A fitted model's guesses (not calculations)

When melt-quenched amorphous Si54Se46 (at.%) is calculated with ML-r2SCAN+rVV10 (remark: a learned potential made the glass), the Young's modulus (Y) is 34.9 GPa.
We ran an ML model of a dielectric-dependent hybrid with spin–orbit coupling on NaTa0.25Nb0.75O3/SrTi0.75Ge0.25O3 on Ba0.5Pb0.5TiO3(001) (remark: this method failed a lab check) and found that its barrier height for holes going from NaTa0.25Nb0.75O3 to SrTi0.75Ge0.25O3 is -0.18 eV.
When Bi17SbTe15As36 in R3m is calculated with ML-r2SCAN+rVV10, the heat of formation is -0.03 eV atom⁻¹.
When BaSeO4 in P2_1/c is calculated with ML-r2SCAN, the shear modulus of elasticity is 23.0 GPa.
We ran ML-r2SCAN on the hafnium tantalum aluminum nitride Hf6Ta3AlN12 in I4/mmm and found that its estimated bandgap energy is 0.00 eV.
When Hf2P2S9 on top of GaN is calculated with ML-r2SCAN with hybrid band edges (remark: a learned potential made the glass; this method failed a lab check), the barrier height for electrons going from GaN to Hf2P2S9 is 1.56 eV.
We ran ML-r2SCAN+rVV10 with HSE06 band edges on the point defect As_Te in ScSiTe3 in C2/m (remark: further charges may be stable) and found that its charge-state transition level (0/−1) referenced to the VBM is 0.32 eV.
When monoclinic Bi2In4S9(001) with an orthorhombic Zn2SnO4(100) [spinel (110)] overlayer, fit 2 is calculated with ML-r2SCAN+rVV10 (remark: this method failed a lab check), the work of separation W_sep is 1.14 J m-2.
We ran an ML model of a learned potential on amorphous Si68Al20V12 oxynitride with 31% N and found that its mass density (ρ) is 2.77 g/cm3.
We ran ML-HSE06 on the cesium zinc tin oxide Cs2Zn4SnO6 in R-3m and found that its estimated bandgap energy is 2.80 eV.
When the point defect V_S× in YSBr in P4/nmm (S-rich conditions) is calculated with ML-r2SCAN, the formation energy E_f is 4.32 eV.
We ran ML-r2SCAN on Pd2Ga/InGaAs2(110) and found that its interfacial energy σ is 0.74 J m-2.
We ran ML-r2SCAN on a-Fe66Ni7Al6Si21 (at.%) (remark: a learned potential made the glass; the modulus is about 15% above a fully relaxed glass's) and found that its Young's modulus (Y) is 155 GPa.
When amorphous B oxynitride with 19% N is calculated with ML-r2SCAN+rVV10 (remark: a learned potential made the glass), the formation energy E_f is -2.19 eV atom⁻¹.
We ran ML-r2SCAN on the (211) intermetallic CoAg surface in Pm-3m and found that its E_vac − EF is 4.35 eV.
We ran ML-r2SCAN on the point defect v_Ge× in Ca3V2Si5Ge3 in Pnn2 (Ge-rich conditions) and found that its formation energy E_f is 1.35 eV.
When molybdenum containing dissolved indium at 850 kelvin is calculated with ML-r2SCAN, the segregation free energy at grain boundaries (ΔF_seg) is -0.90 eV.
When ZrO2 covered by Ir3Sb is calculated with ML-r2SCAN (remark: a learned potential made the glass), the unrelaxed work of adhesion is 0.63 J m-2.
We ran ML-r2SCAN with HSE06 band edges on the point defect O_S in zinc sulfide ZnS in F-43m (defect formation energy minimized over growth conditions) (remark: further charges may be stable) and found that its formation energy for EF in the middle of the band gap is 0.69 eV.
When ZrO2 covered by crystalline Ru3Pt, with 7 interfacial O atoms per nm² is calculated with ML-r2SCAN (remark: a learned potential made the glass), the unrelaxed work of adhesion is 1.67 J m-2.
When Ca2La2MgZr3O12 in P1 is calculated with ML-r2SCAN, the shear modulus of elasticity is 82 GPa.
When the β-AlIn0.25Ga0.75O3/β-AlGaO3 interface grown on β-Al0.25Ga1.75O3(010) is calculated with an ML model of a dielectric-dependent hybrid with spin–orbit coupling (remark: this method failed a lab check), the barrier height for electrons going from β-AlIn0.25Ga0.75O3 to β-AlGaO3 is 0.49 eV.
When MgGaAt5 in Pmn21 is calculated with ML-HSE06 with spin-orbit coupling, the estimated bandgap energy is 1.68 eV.
When melt-quenched amorphous Bi25As20Te19S36 (at.%) is calculated with ML-r2SCAN with HSE06's shift (remark: a learned potential made the glass; this method failed a lab check), the estimated Tauc optical gap is 1.16 eV.